All results below come from a machine-learned surrogate that estimates what the named method would give; none is a calculation or measurement. Some random noise has been added.

If estimated HSE06 is used for Si at a site normally held by O immediately neighbouring In at a site normally held by Ga in Ga2O3, the resulting defect binding energy (pair and separate parts all uncharged, positive means bound) is -0.5 eV.
Applied to the N vacancy with Zr at a site normally held by N as its nearest neighbour in orthorhombic Si2N2O, estimated HSE06 gives the pair binding energy (energy of the isolated neutral defects minus that of the neutral pair) as 2.4 eV.
With the estimated HSE06 functional, the defect-defect binding energy for substitutional Re on the Zn site and the O monovacancy on neighbouring sites in ZnO (P63mc) (remark: all defects neutral) works out to about 0.8 eV.
The binding energy (cost of moving the two defects far apart, all species neutral) for one H atom in an interstitial position and one Li atom in place of a host In atom side by side in InP, according to estimated HSE06, is 2.2 eV.
Based on estimated HSE06, the pairing energy (isolated neutral defects minus neutral pair, positive if bound) for C at an interstitial site and C substituting for Cu in adjacent positions in the cuprite Cu2O lattice is estimated at 1.24 eV.
In estimated HSE06, the binding energy (separated minus paired, all defects neutral) associated with Fe occupying one In site paired with the Mn_i defect at nearest-neighbour distance in zinc-blende InP is 1.4 eV.
Checked the estimated HSE06 defect binding energy (pair and separate parts all uncharged, positive means bound) for one Na atom in an interstitial position paired with Na substituting for In at nearest-neighbour distance in bixbyite In2O3 and got about 3.76 eV.
Note on the Sc_i defect and one Ru atom in an interstitial position side by side in LaAlO3: binding energy (drop in energy from two distant neutral defects to one neutral pair) with estimated HSE06 is 1.0 eV.
